Surrogate-model predictions

crystal, theory, remark, result
CoSi(110) grown on cubic ZrO2(110), ML-r²SCAN+rVV10, this method failed a lab check: work of separation, work of interfacial separation 1.5 J m-2
Ti2N(110) grown on K(110), ML-r²SCAN+rVV10, -, work of interfacial separation 0.85 J m-2
Tl(0001) on ZnO(11−20) (wurtzite structure), ML-r²SCAN+rVV10, this method failed a lab check: a work of adhesion's change between two substrates, work of separation (WoS) 0.7 J m-2
P-4m2 HgCdTe2(100) [zincblende (110)] on I41/amd HfSiO4(101), ML-r²SCAN+rVV10, -, work of interfacial separation 0.52 J m-2
W2C(101) grown on Ti2InN(10-10), ML-r²SCAN+rVV10, -, work of interfacial separation 2.56 J m-2
Sn(100) grown on CdSiAs2(101), ML-r²SCAN+rVV10, this method failed a lab check: work of separation, work of interfacial separation 0.49 J m-2
Pmmn Cu3Al(100) on P63/mmc Hf(10-10), ML-r²SCAN+rVV10, -, work of interfacial separation 3.6 J m-2
Nb2Se(001) grown on CaZnF4(101), ML-r²SCAN+rVV10, this method failed a lab check: work of separation, work of interfacial separation 0.75 J m-2
Cmcm YSi(010) on C2 Ni5Ge3(100), ML-r²SCAN+rVV10, -, work of interfacial separation 3.09 J m-2
P-3m1 Sm2O2S(0001) on R-3m Ca2PI(0001), ML-r²SCAN+rVV10, -, work of interfacial separation 0.16 J m-2
TaN(10-10) (P-62m) grown on Mg4Nb2O9(0001), ML-r²SCAN+rVV10, this method failed a lab check: work of separation, work of interfacial separation 2.21 J m-2
YSi(010) grown on Li(110), ML-r²SCAN+rVV10, -, work of interfacial separation 1.16 J m-2
FeCo(110) grown on cubic CuI(110), ML-r²SCAN+rVV10, this method failed a lab check: work of separation, work of interfacial separation 1.53 J m-2
fcc Co(110) grown on ScN(100), ML-r²SCAN+rVV10, this method failed a lab check: work of separation, work of interfacial separation 1.7 J m-2
Zr5Te4(100) grown on TiRu(110), ML-r²SCAN+rVV10, -, work of interfacial separation 1.91 J m-2
cubic La2O3(110) grown on cubic GeTe(110), ML-r²SCAN+rVV10, -, work of interfacial separation 0.79 J m-2
Pm-3n Nb3Sn(100) on P21/c La2Si2O7(011), ML-r²SCAN+rVV10, this method failed a lab check: work of separation, work of interfacial separation 1.5 J m-2
Gd2BiO2(001) grown on Ba2MgWO6(100), ML-r²SCAN+rVV10, this method failed a lab check: work of separation, work of interfacial separation 2.77 J m-2
BaCl2(100) grown on BaSe(100), ML-r²SCAN+rVV10, -, work of interfacial separation 0.49 J m-2
SrTiO3(100) grown on ZnIn2Se4(001), ML-r²SCAN+rVV10, -, work of interfacial separation 0.99 J m-2
In(001) grown on RuSb2(110), ML-r²SCAN+rVV10, this method failed a lab check: work of separation, work of interfacial separation 1.26 J m-2
Hf2Te(100) grown on Ti3Se4(10-10), ML-r²SCAN+rVV10, -, work of interfacial separation 1.79 J m-2
Fddd TiSi2(111) on C2/m Ga4GeO8(20-1), ML-r²SCAN+rVV10, this method failed a lab check: work of separation, work of interfacial separation 0.66 J m-2
ZrMo2(110) grown on NiB(111), ML-r²SCAN+rVV10, -, work of interfacial separation 4.42 J m-2